Surrogate-model predictions

With ML-estimated r2SCAN+rVV10, we obtain for FeAs2(101) (Pnnm) covered by ZnRh2O4(100) (Fd-3m) a work per unit area to separate the interface into two free surfaces of 2.4 J m-2.

Calculations on BaTiSi3O9(0001) (P-6c2) covered by ZrS2(0001) (P-3m1) with ML-estimated r2SCAN+rVV10 yield a work per unit area to separate the interface into two free surfaces of 0.6 J m-2.

With ML-estimated r2SCAN+rVV10, we obtain for Ag2F(01-11) (P-3m1) covered by YRh2(110) (Fd-3m) a work per unit area to separate the interface into two free surfaces of 2.9 J m-2.

With ML-estimated r2SCAN+rVV10, we obtain for Rh(001) on Ti5Si3(10−10) (Mn5Si3 structure) (remark: this method has passed no lab check, and failed one on pairs that react) a reversible work per unit area to separate the interface into two free surfaces of 5.6 J m-2.